{"compound": "Pd5CuP", "space_group": "P4/mmm, No. 123", "system": "(113) face", "method": "ML-DFT (r2SCAN)", "work function Φ [eV]": 4.91}
{"compound": "Li2BaSnS4", "space_group": "I-42m", "method": "ML-DFT (r2SCAN)", "remark": "without LO-TO splitting", "highest Γ-point phonon frequency [cm⁻¹]": 377}
{"compound": "Tl2ZnTe2", "space_group": "C2/c", "system": "(311) surface, from the bulk band edges", "method": "ML-r²SCAN+rVV10", "valence band maximum below the vacuum level [eV]": 4.74}
{"compound": "Zr3O5(O2)", "space_group": "P2_1/c, No. 14", "method": "ML-r²SCAN+rVV10", "bulk modulus [GPa]": 167}